Machine-learning estimates, not calculations

{"formula": "ceria (CeO₂)", "case": "O-site I complexed with a N interstitial", "xc": "ML-predicted HSE06", "remark": "shallow levels aren't counted", "transition level above valence band (+8/+6) [eV]": 0.14}